These calculated values have been blurred a little, so none is exact

Q: What does approximate DFT-HSE06 give for Y on Zr's site next to Y on Zr's site in monoclinic ZrO2 (P21/c) (remark: the host may rearrange around Y_Zr–Y_Zr(+1); the host may rearrange around Y_Zr(+1))?
A: The binding energy (positive if they attract) (Y_Zr(0) + Y_Zr(+1) → Y_Zr–Y_Zr(+1)) is 0.97 eV.

Task: estimate the approximate DFT-HSE06 result for a B$_{Al}$-Sc$_{Al}$ pair in aluminum nitride.
Answer: binding energy (positive if they attract) (B_Al(0) + Sc_Al(0) → B_Al–Sc_Al(0)) 0.56 eV

Q: What does approximate DFT-HSE06 give for a F$_{C}$-F$_{i}$ pair in 4H-silicon carbide (P6$_{3}$mc)?
A: The binding energy (positive if they attract) (F_C(+1) + F_i(-1) → F_C–F_i(0)) is 2.39 eV.

Task: estimate the approximate DFT-HSE06 result for a C$_{Ga}$-Mg$_{Ga}$ pair in gallium nitride.
Answer: binding energy (positive if they attract) (between neutral defects) 3.73 eV

Q: What does approximate DFT-HSE06 give for an Y$_{Ca}$-Y$_{Ca}$ pair in fluorite calcium fluoride (remark: the host may rearrange around Y_Ca–Y_Ca(0))?
A: The binding energy (positive if they attract) (between neutral defects) is 1.21 eV.

Task: estimate the approximate DFT-HSE06 result for a Zn$_{Sn}$-Zn$_{Sn}$ pair in rutile tin dioxide (remark: the host may rearrange around Zn_Sn–Zn_Sn(-1)).
Answer: binding energy (positive if they attract) (Zn_Sn(-1) + Zn_Sn(0) → Zn_Sn–Zn_Sn(-1)) 1.66 eV

Task: estimate the approximate DFT-HSE06 result for a Fe$_{Ga}$-Hf$_{Ga}$ pair in β-gallium oxide (C2/m).
Answer: binding energy (positive if they attract) (Fermi level at the conduction band's bottom) 0.53 eV

Task: estimate the approximate DFT-HSE06 result for C on Al's site next to Ge on Al's site in α-Al2O3 (R-3c).
Answer: binding energy (positive if they attract) (C_Al(+1) + Ge_Al(+1) → C_Al–Ge_Al(+2)) 0.51 eV

Q: What does approximate DFT-HSE06 give for a F$_{S}$-Se$_{S}$ pair in molybdenite (molybdenum disulfide) (P6$_{3}$/mmc) (remark: F_S–Se_S(-1) has its parts in two layers)?
A: The binding energy (positive if they attract) (F_S(-1) + Se_S(0) → F_S–Se_S(-1)) is 0.07 eV.

Task: estimate the approximate DFT-HSE06 result for a C$_{Si}$-F$_{i}$ pair in α-quartz silica (P3$_{2}$21) (remark: some electrons of C_Si–F_i(-3) may be the host's own; C_Si–F_i(-3) may not be converged; C_Si–F_i can rearrange into a lower defect; some electrons of C_Si(-2) may be the host's own; the host may rearrange around C_Si(-2); F_i can rearrange into a lower defect).
Answer: binding energy (positive if they attract) (C_Si(-2) + F_i(-1) → C_Si–F_i(-3)) -1.02 eV

Q: What does approximate DFT-HSE06 give for a B$_{C}$-O$_{C}$ pair in diamond (carbon)?
A: The binding energy (positive if they attract) (B_C(-1) + O_C(+2) → B_C–O_C(+1)) is 3.86 eV.

Task: estimate the approximate DFT-HSE06 result for a N$_{Ge}$-Si$_{Ge}$ pair in germanium.
Answer: binding energy (positive if they attract) (N_Ge(0) + Si_Ge(0) → N_Ge–Si_Ge(0)) 0.58 eV

Task: estimate the approximate DFT-HSE06 result for a N$_{O}$-Si$_{La}$ pair in hexagonal lanthanum oxide (remark: the host may rearrange around N_O(+1)).
Answer: binding energy (positive if they attract) (N_O(+1) + Si_La(+1) → N_O–Si_La(+2)) 0.69 eV

Task: estimate the approximate DFT-HSE06 result for C on Si's site next to Sb on Si's site in diamond cubic Si (Fd-3m).
Answer: binding energy (positive if they attract) (between neutral defects) -0.18 eV

Q: What does approximate DFT-HSE06 give for a La$_{Hf}$-La$_{Hf}$ pair in m-hafnium oxide (remark: the host may rearrange around La_Hf–La_Hf(+1); a lower state of La_Hf–La_Hf(+1) may be missing; the host may rearrange around La_Hf(+1))?
A: The binding energy (positive if they attract) (La_Hf(0) + La_Hf(+1) → La_Hf–La_Hf(+1)) is 0.58 eV.

Task: estimate the approximate DFT-HSE06 result for a P$_{Si}$-Vac$_{O}$ pair in hafnium silicate (I4$_{1}$/amd).
Answer: binding energy (positive if they attract) (Fermi level at mid-gap) 1.27 eV

Q: What does approximate DFT-HSE06 give for Al on Si's site next to Hf on Si's site in beta-Si3N4 (P63/m)?
A: The binding energy (positive if they attract) (Fermi level at mid-gap) is 0.08 eV.

Task: estimate the approximate DFT-HSE06 result for a Be$_{Ga}$-Vac$_{Ga}$ pair in CuAu-type InGaAs$_{2}$ (atomically ordered alloy) (remark: Be_Ga–v_Ga(0) can rearrange into a lower defect; the host may rearrange around Be_Ga–v_Ga(0); Be_Ga–v_Ga can rearrange into a lower defect; v_Ga can rearrange into a lower defect).
Answer: binding energy (positive if they attract) (between neutral defects) 0.46 eV

Task: estimate the approximate DFT-HSE06 result for B on Si's site next to O on N's site in Si2N2O (Cmc21).
Answer: binding energy (positive if they attract) (Fermi level at mid-gap) 1.66 eV

Task: estimate the approximate DFT-HSE06 result for a Sb$_{Si}$-O$_{i}$ pair in zinc-blende SiGe (atomically ordered alloy).
Answer: binding energy (positive if they attract) (Fermi level at the conduction band's bottom) 0.09 eV

Task: estimate the approximate DFT-HSE06 result for a Ga$_{As}$-N$_{As}$ pair in gallium arsenide.
Answer: binding energy (positive if they attract) (Fermi level at mid-gap) 0.52 eV

Task: estimate the approximate DFT-HSE06 result for a Mg$_{Al}$-N$_{O}$ pair in rhombohedral perovskite lanthanum aluminate.
Answer: binding energy (positive if they attract) (Mg_Al(-1) + N_O(-1) → Mg_Al–N_O(-2)) -0.67 eV

Task: estimate the approximate DFT-HSE06 result for Re on W's site next to interstitial H in 2H-WSe2 (P63/mmc) (remark: the donor level of Re_W is probably too deep).
Answer: binding energy (positive if they attract) (Re_W(0) + H_i(0) → Re_W–H_i(0)) 0.42 eV

Task: estimate the approximate DFT-HSE06 result for a Sn$_{Zn}$-Vac$_{O}$ pair in zinc oxide (remark: Sn_Zn–v_O(+4) may not be converged).
Answer: binding energy (positive if they attract) (Sn_Zn(+2) + v_O(+2) → Sn_Zn–v_O(+4)) -2.25 eV